- orthorhombic YPdGa(010) surface in Pnma, orthorhombic: ML-DFT (r2SCAN) work function Φ 3.81 eV
- Nb3Te on Si(001): ML-DFT (r2SCAN) γ_int 0.60 J/m²
- amorphous Ni25Fe39Zr16Hf20: ML-DFT (r2SCAN) (remark: a learned potential made the glass) energy of formation ΔEf -0.09 eV atom⁻¹
- ZnAl2Se4(001)/MoSe2(0001) heterostructure, fit 2: ML-r2SCAN+rVV10 with HSE06 band edges VBO (ZnAl2Se4 relative to MoSe2) -0.43 eV
- Ni(001) in contact with NiGe(210): ML-r2SCAN+rVV10 (remark: this method failed a lab check) separation work 3.33 J/m²
- orthorhombic Gd3ScO6(110) surface in Cmc2_1, orthorhombic: an ML model of the study of adsorption in HSE06+D4 (starting from r2SCAN+U's structures) CO adsorption energy (HSE06+D4) -0.41 eV
- tetragonal Sn2MgTh2O7 in P-42_1m, tetragonal: ML-r2SCAN+U predicted band-gap energy 2.15 eV
- triclinic Ba8Ca14SiSb7P9 in P-1, triclinic: ML-hybrid DFT (HSE06) predicted band-gap energy 1.37 eV
- a-Si-Zr-Al-Sr-O (cation ratio Si:Zr:Al:Sr = 72:21:4:3): ML-r2SCAN+rVV10 (remark: a learned potential made the glass) E-modulus 69 GPa
- rhombohedral Pb2SeBr2(0001) surface in R-3m, rhombohedral: ML-r2SCAN+rVV10 E_surf 0.10 J/m²
- orthorhombic Sr3Ca3Sn2O8 in Pnma, orthorhombic: ML-GW (G₀W₀@HSE06) predicted band-gap energy 3.77 eV
- amorphous Si-doped La2O3 (24 cation % Si): ML-DFT (r2SCAN) (remark: a learned potential made the glass) static relative permittivity 20.8
- triclinic Mn4FeSi8Sb2P4(100) surface in P1, triclinic: ML-RPBE ΔE_N (RPBE) -0.10 eV
- orthorhombic LiU3O8 in Amm2, orthorhombic: ML-r2SCAN+U hole effective mass mp* 27.1 m₀
- orthorhombic La3PbO(110) surface in Imma, orthorhombic: ML-DFT (r2SCAN) E_surf 0.83 J/m²
- monoclinic VBrF2 in Cc, monoclinic: ML-r2SCAN+U predicted band-gap energy 1.21 eV